Predictions of a model fitted to DFT:

According to ML-DFT (r2SCAN), CaNb₂O₄ (Pmma) has a CBM effective mass of 1.24 m₀. According to ML-r²SCAN+rVV10, Cd₄GeI₄ (C2/m) has a CBM effective mass of 0.234 m₀. At the ML-DFT (r2SCAN) level, InAlO₂ (P4₁) shows a CBM effective mass of 0.54 m₀. According to ML-r²SCAN+U+rVV10, KMnPuCl₆ (P-31c) has a CBM effective mass of 37 m₀. According to ML-DFT (r2SCAN), ScTiPO₆ (P312) has a CBM effective mass of 1.94 m₀. At the ML-DFT (r2SCAN) level, Sr₃Li₆Ge₄S₁₄ (I-42m) shows a CBM effective mass of 0.95 m₀. At the ML-DFT (r2SCAN) level, LuBiCu₂O₂Se₂ (P2₁) shows a CBM effective mass of 0.36 m₀. According to ML-r²SCAN+rVV10, LiSr₂Cd₂Sb₃ (Pnma) has a CBM effective mass of 0.29 m₀. At the ML-r²SCAN+rVV10 level, Sb₄Se₄I₉Cl₂₇ (C2/m) shows a CBM effective mass of 1.55 m₀. At the ML-DFT (r2SCAN) level, beryllium arsenide (P-4m2) shows a CBM effective mass of 0.31 m₀. At the ML-DFT (r2SCAN) level, MgSc₂SnN₄ (I4/mmm) shows a CBM effective mass of 0.36 m₀. At the ML-r²SCAN+rVV10 level, Al₉Tl₃Ag₂As₄Se₁₀ (Pmn2₁) shows a CBM effective mass of 0.57 m₀.